Estimated by a model fitted to DFT

When Pm-3m TmAu(111) on P42/mnm TaO2(101) is calculated with surrogate r²SCAN+rVV10, the work of separation is 2.3 J/m². We ran surrogate r²SCAN+rVV10 on Au(111) deposited on SnO2(100) (remark: this method failed a lab check: a work of adhesion's change between two substrates) and found that its work of separation is 0.8 J/m². When a SrTl(110) (Pm-3m)/GaAs(110) (F-43m) stack is calculated with surrogate r²SCAN+rVV10 (remark: this method failed a lab check: work of separation), the work of separation is 1.3 J/m². We ran surrogate r²SCAN+rVV10 on a RuO2(101) (P4_2/mnm)/Pd7Se2(001) (P2_1/c) stack and found that its work of separation is 1.5 J/m². We ran surrogate r²SCAN+rVV10 on Fm-3m NdSb(100) on Pm-3n Cr3Si(100) and found that its work of separation is 2.7 J/m². When Pt3Sn(111) deposited on PbF2(110) is calculated with surrogate r²SCAN+rVV10 (remark: this method failed a lab check: a work of adhesion's change between two substrates), the work of separation is 0.6 J/m². When a NdCd(110) (Pm-3m)/YCuO2(10-10) (P6_3/mmc) stack is calculated with surrogate r²SCAN+rVV10 (remark: this method failed a lab check: work of separation), the work of separation is 1.4 J/m². We ran surrogate r²SCAN+rVV10 on a Rh(111) (Fm-3m)/Ca(110) (Fm-3m) stack and found that its work of separation is 3 J/m². When Pnma PtSi(100) on Pm-3n Mo3Ga(111) is calculated with surrogate r²SCAN+rVV10, the work of separation is 4.5 J/m². When a RuO2(100) (P4_2/mnm)/MgTe2O5(110) (Pbcn) stack is calculated with surrogate r²SCAN+rVV10 (remark: this method failed a lab check: work of separation), the work of separation is 0.7 J/m². We ran surrogate r²SCAN+rVV10 on P21/m HfTe3(001) on Pmmn Ag3Sn(100) and found that its work of separation is 0.7 J/m². When Pm-3m SrMg(100) on Im-3m Cs(110) is calculated with surrogate r²SCAN+rVV10, the work of separation is 0.5 J/m². When P63/mmc Tc(0001) on Pm-3m RbGeI3(110) is calculated with surrogate r²SCAN+rVV10 (remark: this method failed a lab check: work of separation), the work of separation is 1.4 J/m². When P21/m V2O5(001) on Fd-3m ZnRh2O4(100) is calculated with surrogate r²SCAN+rVV10, the work of separation is 0.8 J/m². We ran surrogate r²SCAN+rVV10 on I4/mmm MoSi2(110) on I4/mmm La2O2Te(103) (remark: this method failed a lab check: work of separation) and found that its work of separation is 1.3 J/m². We ran surrogate r²SCAN+rVV10 on a Na2HgO2(001) (I4/mmm)/InSb(100) (F-43m) stack and found that its work of separation is 0.5 J/m².